Estimated by a model fitted to DFT

1. corundum aluminum(III) oxide, Niᵢ migration, +3 charge state: ML-predicted r2SCAN migration barrier 3.39 eV
2. HfO2 [Pca21], Ru migration by the interstitial mechanism, polar orthorhombic, charge +2: ML-HSE06 migration barrier 3.4 eV
3. 4H-carborundum, Taᵢ migration, +3 charge state: ML-HSE06 migration barrier 2.18 eV
4. tetragonal zirconium(IV) oxide, Taᵢ migration, +2 charge state: ML-predicted r2SCAN migration barrier 2.27 eV
5. α-quartz germanium(IV) oxide, Hᵢ migration, -1 charge state: ML-HSE06 migration barrier 0.68 eV
6. zinc monoselenide, diffusion of the Be_Zn-V_Zn complex, -2 charge state: ML-r2SCAN migration barrier 1.49 eV
7. anatase titanium(IV) oxide, Taᵢ migration, +5 charge state: ML-predicted HSE06 migration barrier 2.43 eV